Every entry in this file is a machine-learned estimate of what the listed functional would return, not a calculated or measured result. Some random noise has been added.

System: an extra gold atom between lattice sites attached to a cluster of two Sb substituted next to a vacancy in diamond cubic Si (remark: all defects neutral); functional: ML-estimated HSE06; binding energy of the added interstitial: 4.5 eV.
Applied to the silver–palladium complex (Ag(La)–Pd(La)) in A-La2O3, ML-estimated HSE06 gives the complex binding energy (energy cost of separating the pair) for neutral pair from neutral constituents as about -0.5 eV.
The dopant segregation energy (positive if the dopant prefers the semiconductor interior to every interface site) that ML-estimated r2SCAN assigns to one boron atom in an interstitial position at the Hf2Au (relaxed from COD 1510176)/SiGe (110) interface (remark: an idealized interface) is -3.9 eV.
Property: incremental interstitial binding energy; system: the carbon interstitial trapped by a vacancy whose nearest neighbours include four As in silicon (remark: all defects neutral); ML-estimated HSE06 value: about -0.07 eV.
Using ML-estimated r2SCAN+rVV10, we find that the relaxed work of separation for the interface between Pt (001) and Pd-terminated PdCoO2 (0001) (delafossite type) containing nitrogen impurities at 6.1e14 cm⁻² (remark: this method has passed no lab check, and failed one on pairs that react) is about 3.3 J/m².
ML-estimated HSE06 binding energy (positive if they attract) (between neutral defects) for a Ti substitutional paired with an interstitial Fe atom in silicon: about 1.6 eV.
Within the ML-estimated r2SCAN approximation, the relaxed adhesion energy (work per area to split the interface, minimized over which surface keeps the impurity) for the Ru (0001)/LiF (001) (rock salt type) interface after the addition of 6.9 atoms/nm² of silicon (remark: not checked against measurements) takes the value 0.0 J/m².
In this work, the E<sub>bind</sub> for neutral pair from neutral constituents (positive = bound) for the complex formed by aluminum at an interstitial site and zirconium at an interstitial site in α-tin monoxide at the ML-estimated HSE06 level is -0.2 eV.
The binding energy (positive if they attract) (between neutral defects) that ML-estimated HSE06 assigns to an antimony substitutional next to lithium at an interstitial site in elemental silicon is 0.2 eV.
In this work, the Eb (neutral defects, energy cost of separating the pair) for a defect pair of Al at a substitutional site and La at a substitutional site (AlGe–LaGe) in Ge at the ML-estimated HSE06 level is 0.88 eV.
The ML-estimated HSE06 pair binding energy for neutral defects (isolated defects minus complex) for the (Sr<sub>Ga</sub>–Ba<sub>Ga</sub>) defect complex in zinc-blende gallium antimonide (F-43m) is 0.7 eV.
We consider a single cobalt interstitial bound to a vacancy whose nearest neighbours include four Ga in germanium (Ge) (remark: all defects neutral), for which the ML-estimated HSE06 stepwise interstitial binding energy is 2.12 eV.
In this work, the relaxed separation work for Ta (110)/Sc2O3 (110) (bixbyite type) with 4.4e14 zirconium atoms per square centimetre between film and substrate (remark: not checked against measurements) at the ML-estimated r2SCAN level is 2.1 J/m².
